Every entry in this file is a machine-learned estimate of what the listed functional would return, not a calculated or measured result. Some random noise has been added.

Checked the ML-HSE06 hybrid DFT binding energy Eb for neutral defects (positive = bound) for B on La's site next to vanadium on Al's site in rhombohedral LaAlO3 (R-3c) and got about 0.5 eV.
In the case of a film of Be (0001) on Nb-terminated aluminium diboride-type NbB$_2$ (0001) with O at an areal density of 13.7 nm^-2 at the interface (remark: this method has passed no lab check, and failed one on pairs that react), the impurity-modified work of separation from ML-r²SCAN+rVV10 is 1.3 J/m2.
Within ML-r2SCAN meta-GGA, the best-site segregation energy (interface minus semiconductor interior) for one N atom in place of a host Si atom at the junction of Hf$_4$CuSi$_4$ (relaxed from COD 7213544) and Si (100) (remark: an idealized interface) comes to about -2.5 eV.
For the V$_3$Rh (relaxed from COD 1538188)/Ge (111) heterointerface hosting the S interstitial (remark: an idealized interface), we find the ML-r2SCAN meta-GGA energy of segregation (dopant at the optimal interface site minus dopant in the semiconductor) to be about -2.6 eV.
The relaxed work of separation (impurity left on the energetically preferred surface) that ML-r²SCAN+rVV10 assigns to the Ir (001)/antifluorite-type Na$_2$O (111) interface with 3.8 N atoms per square nanometre (remark: this method failed a lab check: a work of adhesion's change between two substrates) is about 0.6 J/m2.
The ML-HSE06 hybrid DFT data give the pair binding energy (neutral pair from neutral constituents, isolated defects minus complex) for the S–Y complex (S(Si)–Y(Ge)) in zinc blende Si₀.₅Ge₀.₅ (ordered arrangement of the alloy atoms) as 2.88 eV.
The segregation energy (minimum dopant energy over interface sites minus its energy within the semiconductor) that ML-r2SCAN meta-GGA assigns to one Sb atom in place of a host Si atom at the interface of SiGe (100) with an overlayer of RuO$_2$ (remark: an idealized interface) is -1.24 eV.
The ML-r2SCAN meta-GGA number for the relaxed work of separation (cost per unit area of detaching the film, with the impurity on the more favourable face) of the CuPd (110)/GeO$_2$ (110) (rutile type) junction incorporating S at a coverage of 0.12 ML (remark: not checked against measurements) is 0.83 J/m2.
Turning to the N-Mn pair (NO–MnSn) in α-SnO (P4/nmm), the ML-HSE06 hybrid DFT binding energy for neutral pair from neutral constituents (isolated defects minus complex) amounts to 0.96 eV.
In ML-HSE06 hybrid DFT, the sequential binding energy (energy with which the preformed neutral cluster holds one further neutral interstitial) associated with O at an interstitial site held at a vacancy with one Ge on neighbouring lattice sites in Si-I is 2.9 eV.
The predicted interfacial work of separation (both surfaces relaxed, impurity retained by the one that binds it more strongly) for an interface holding F impurities at 1.2e15 cm⁻² between Ir (111) and ZrO$_2$ (001) (baddeleyite type) (remark: not checked against measurements), using ML-r2SCAN meta-GGA, is 1.1 J/m2.
At the ML-r2SCAN meta-GGA level, the minimum segregation energy (interface minus semiconductor interior, at the most favourable site) for B substituting for Si at the buried interface of ErAs (rock salt)-covered Si (100) (remark: an idealized interface) is -0.50 eV.
Here the binding energy of the complex for neutral defects (positive if bound) for a defect pair of the Cu interstitial and Nb incorporated on the Ge sublattice in zinc-blende Si₀.₅Ge₀.₅ (ordered alloy structure) is given by ML-HSE06 hybrid DFT as about 1.1 eV.
In the ML-r²SCAN+rVV10 description of the interface between Au (001) and CuAl2-type Ni$_2$B (112) containing C at a dose of 4.7e14 cm^-2 (remark: this method has passed no lab check, and failed one on pairs that react), the separation energy per unit area (after relaxation, impurity kept on the side that minimizes the energy) is 2.3 J/m2.
With ML-HSE06 hybrid DFT, the neutral binding energy (referenced to the two isolated neutral defects, positive if pairing is favoured) for the nearest-neighbour configuration of an adsorbed vanadium atom and an empty Se lattice site in MoSe$_2$ monolayer is 2.4 eV.
The ML-r2SCAN meta-GGA data give the minimum segregation energy (interface minus semiconductor interior, at the most favourable site) for substitutional Sb on the Si site at the junction of ErSb (rock salt) and SiGe (110) (remark: an idealized interface) as about -1.8 eV.
At the ML-HSE06 hybrid DFT level, the attachment energy (one extra neutral interstitial joining a neutral cluster, positive if bound) for interstitial C attached to a vacancy whose nearest neighbours include one Sn in diamond cubic elemental silicon (Fd3̄m, cubic) is 5.41 eV.
